Surrogate-model predictions for real and hypothetical materials

ML-DFT-r2SCAN predicts that Na2CdGeS4 (Pmn21) (temperature: 300) has a mean lattice thermal conductivity with one isotope of each element at 300 K by the Boltzmann equation in r2SCAN of 1.73 W/(m K).

ML-r2SCAN+rVV10 gives GeO(IO3)2 (Cmc21) (at 300 K) an isotopically pure lattice thermal conductivity of 2.92 W/(m K).